Output of a DFT surrogate for possibly hypothetical materials.

ML-r²SCAN+rVV10 predicts that CuGe3Te4 in Imm2 has a heat of formation with spin-orbit effects included of 0.01 eV/atom. ML-r2SCAN gives Pd4ZnBi5 in C2/m a heat of formation with spin-orbit effects included of -0.16 eV/atom. ML-r2SCAN gives La6TiCoSn in P-3 a heat of formation with spin-orbit effects included of -0.19 eV/atom. ML-r²SCAN+rVV10 gives Sr2Ni2Si in R-3m a heat of formation with spin-orbit effects included of -0.39 eV/atom.